Machine-learning estimates, not calculations

With estimated r2SCAN+rVV10, we obtain for the tetragonal Ba2ZrO4(110)/trigonal Tm2O2S(01-11) interface an ideal work of separation (W_sep) of 1.3 J m-2. With estimated r2SCAN+rVV10, we obtain for the trigonal Sb2Te(0001)/trigonal SrMg2N2(0001) interface (remark: this method failed a lab check: work of separation) an ideal work of separation (W_sep) of 0.5 J m-2. With estimated r2SCAN+rVV10, we obtain for YB-terminated aluminium diboride-type YB2(11−21) with a La(111) overlayer (remark: this method has passed no lab check, and failed one on pairs that react) a separation work of 2.5 J m-2. Calculations on Cu3Au(111) on LiYF4(112) (scheelite structure) with estimated r2SCAN+rVV10 (remark: this method failed a lab check: a work of adhesion's change between two substrates) yield a separation work of 0.4 J m-2. With estimated r2SCAN+rVV10, we obtain for the tetragonal WB(001)/orthorhombic SrIn2O4(101) interface (remark: this method failed a lab check: work of separation) an ideal work of separation (W_sep) of 1.7 J m-2. Calculations on the monoclinic MoTe2(001)/hexagonal Y5Si3(10-10) interface with estimated r2SCAN+rVV10 yield an ideal work of separation (W_sep) of 1.6 J m-2. With estimated r2SCAN+rVV10, we obtain for the hexagonal Ti(0001)/tetragonal ZnCN2(100) interface (remark: this method failed a lab check: work of separation) an ideal work of separation (W_sep) of 2.6 J m-2. With estimated r2SCAN+rVV10, we obtain for the rhombohedral Zr3O(10-11)/orthorhombic CrB4(100) interface an ideal work of separation (W_sep) of 5.7 J m-2. Calculations on P6/mmm YCu5(11-21) on Pm-3m VTc(110) with estimated r2SCAN+rVV10 yield an ideal work of separation (W_sep) of 3.7 J m-2. Calculations on β-YF3-type YF3(001) with an Au(001) overlayer with estimated r2SCAN+rVV10 (remark: this method failed a lab check: a work of adhesion's change between two substrates) yield a separation work of 0.6 J m-2. With estimated r2SCAN+rVV10, we obtain for the orthorhombic TiB(101)/tetragonal Cs2HgO2(110) interface (remark: this method failed a lab check: work of separation) an ideal work of separation (W_sep) of 3.5 J m-2. Calculations on F-43m TiPtGe(110) on Fm-3m Mg2Sn(110) with estimated r2SCAN+rVV10 yield an ideal work of separation (W_sep) of 2 J m-2. With estimated r2SCAN+rVV10, we obtain for MnP-type IrSi(011) with a Ga(010) overlayer (remark: this method has passed no lab check, and failed one on pairs that react) a separation work of 2.4 J m-2. Calculations on rhombohedral trifluoride-type AlF3(01−12) with a Pb(001) overlayer with estimated r2SCAN+rVV10 (remark: this method failed a lab check: a work of adhesion's change between two substrates) yield a separation work of 0.3 J m-2. Calculations on the cubic PdGa(100)/SiO2(001) (I-42d) interface with estimated r2SCAN+rVV10 (remark: this method failed a lab check: work of separation) yield an ideal work of separation (W_sep) of 1.8 J m-2. With estimated r2SCAN+rVV10, we obtain for the cubic AlAs(110)/cubic SiGe(110) interface an ideal work of separation (W_sep) of 2.4 J m-2. Calculations on I4/mmm TiH2(112) on Fm-3m Au(110) with estimated r2SCAN+rVV10 yield an ideal work of separation (W_sep) of 2.1 J m-2. Calculations on the cubic TiC(100)/orthorhombic Ba3P4(110) interface with estimated r2SCAN+rVV10 (remark: this method failed a lab check: work of separation) yield an ideal work of separation (W_sep) of 1 J m-2. With estimated r2SCAN+rVV10, we obtain for Fm-3m Al(110) on Fm-3m Rh(111) an ideal work of separation (W_sep) of 4.6 J m-2. With estimated r2SCAN+rVV10, we obtain for the cubic Rh(110)/orthorhombic Cr3C2(100) interface an ideal work of separation (W_sep) of 5.3 J m-2. With estimated r2SCAN+rVV10, we obtain for the hexagonal ZrTe(11-20)/tetragonal In(110) interface an ideal work of separation (W_sep) of 1.3 J m-2. With estimated r2SCAN+rVV10, we obtain for the TiSi2(010) (Cmcm)/cubic Ta3Al2C(100) interface an ideal work of separation (W_sep) of 4 J m-2. With estimated r2SCAN+rVV10, we obtain for Ca(001) on Re-ended ReB2(0001) (rhenium diboride structure) (remark: this method has passed no lab check, and failed one on pairs that react) a separation work of 2.3 J m-2. With estimated r2SCAN+rVV10, we obtain for the monoclinic NbSb2(10-1)/tetragonal CoPt(100) interface an ideal work of separation (W_sep) of 3 J m-2.